Properties predicted by machine learning for known or invented materials (not calculations).

Calculations on ErTaO4 (space group P2/c) with ML-r2SCAN meta-GGA yield a static ε$_r$ of 16.3. Calculations on the a-SiO$_2$/a-HfO$_2$ interface with Sn–In oxide interlayer (cation ratio 75:25) with ML-r2SCAN meta-GGA (remark: a learned potential made the glass; this method failed a lab check; the HfO2 is largely crystalline) yield a threshold voltage shift ΔV$_{th}$ of -0.043 V. Calculations on amorphous Te-Ga-Se (18 at.% Ga and 12 at.% Se, balance Te) with ML-r²SCAN+rVV10 (remark: a learned potential made the glass) yield a modulus of elasticity in tension of 21.6 GPa. With ML-r²SCAN with HSE06's shift, we obtain for amorphous Nb78Cu22 oxide (remark: a learned potential made the glass; this method failed a lab check) a predicted optical band gap (Tauc) of 3.93 eV. With ML-r2SCAN meta-GGA, we obtain for the (001) surface plane of barium silver tin sulfide BaAg$_2$SnS$_4$ (space group I$\bar{4}$2m) an E$_{vac}$ − E$_{VBM}$ of 5.49 eV. Calculations on the calcium bismuth chloride Ca$_2$BiCl (space group P6$_3$/mmc) with ML-r²SCAN+D4 yield a static ε$_r$ of 15.7. Calculations on the lanthanum molybdenum oxide LaMoO$_4$ (space group P2$_1$/c) with ML-r2SCAN meta-GGA yield a shear modulus G of 52 GPa. Calculations on Gd2Zr2O7 (space group Cc) with ML-HSE06 hybrid DFT yield a high-frequency dielectric constant ε$_∞$ of 4.19.